Estimated by a model fitted to DFT

Task: estimate the ML-predicted HSE06 result for the complex formed by beryllium incorporated on the hafnium sublattice and tantalum incorporated on the hafnium sublattice in monoclinic hafnium dioxide.
Answer: binding energy E_b (E_F = E_v + E_g/2, positive if bound) 0.74 eV

Task: estimate the estimated HSE06 result for interstitial As next to interstitial Li in zinc-blende GaAs (F-43m).
Answer: binding energy E_b (neutral defects, positive if bound) 1.22 eV

Q: What does ML-estimated HSE06 give for the complex formed by nitrogen incorporated on the silicon sublattice and sulfur incorporated on the carbon sublattice in 4H-silicon carbide?
A: The binding energy E_b ((N_Si–S_C)⁻ from N_Si⁻ + S_C⁰, positive if bound) is 2.74 eV.

Q: What does ML-estimated HSE06 give for the complex formed by magnesium incorporated on the gallium sublattice and cobalt in an interstitial position in wurtzite gallium(III) nitride?
A: The binding energy E_b (neutral defects, positive if bound) is 3.84 eV.